Machine-learning estimates, not calculations

* Sb(0001)/rutile-structured ZnF$_{2}$(110): ML-r2SCAN+rVV10 (remark: this method failed a lab check: a work of adhesion's change between two substrates) work of separation 0.33 J/m²
* MoC(10-10) on a Pd$_{3}$Sn(111) substrate: ML-r2SCAN+rVV10 work of separation 3.18 J/m²
* CsHgF$_{3}$(100) on a KPrO$_{2}$(10-14) substrate: ML-r2SCAN+rVV10 work of separation 1.73 J/m²
* Fd-3m CoCr2O4(100) on I4/m Ba2CaWO6(001): ML-r2SCAN+rVV10 work of separation 2.18 J/m²
* PbF$_{2}$(111) on a LaOBr(001) substrate: ML-r2SCAN+rVV10 work of separation 0.25 J/m²
* I4/mmm TaNi2(112) on Fm-3m RbCl(100): ML-r2SCAN+rVV10 (remark: this method failed a lab check: work of separation) work of separation 1.19 J/m²
* Pt(001)/trigonal boria-structured B$_{2}$O$_{3}$(01−11): ML-r2SCAN+rVV10 (remark: this method failed a lab check: a work of adhesion's change between two substrates) work of separation 0.36 J/m²
* Cr$_{3}$C(001) on a Pt$_{3}$Si(110) substrate: ML-r2SCAN+rVV10 work of separation 5.07 J/m²
* P-6m2 WN(10-10) on P63/mmc Tl(10-10): ML-r2SCAN+rVV10 work of separation 0.91 J/m²
* FeAl$_{6}$(111) on a Rb$_{2}$O(110) substrate: ML-r2SCAN+rVV10 (remark: this method failed a lab check: work of separation) work of separation 1.6 J/m²
* Ti$_{4}$O$_{5}$(001) on an IrO$_{2}$(110) substrate: ML-r2SCAN+rVV10 work of separation 4.46 J/m²
* La$_{2}$GeI$_{2}$(0001) on a PbTi$_{3}$O$_{7}$(001) substrate: ML-r2SCAN+rVV10 work of separation 0.27 J/m²